Calculated results with some random noise added

Crystal, Space group, System, Method, Result
monoclinic HfO2, -, 1NN complex of a single N atom replacing O with Mg occupying one Hf site, approximate HSE06, binding energy (positive if they attract) (Mg_Hf(0) + N_O(+2) → Mg_Hf–N_O(+2)) 3.26 eV
diamond cubic Si, Fd-3m, C on Si's site next to P on Si's site, approximate HSE06, binding energy (positive if they attract) (between neutral defects) -0.12 eV